Machine-learning estimates, not calculations

Nb2O5 (100) (B-type pentoxide structure)–Pd (001) interface by surrogate r²SCAN+rVV10 (remark: this method failed a lab check: a work of adhesion's change between two substrates) => work of separation 1.2 J/m²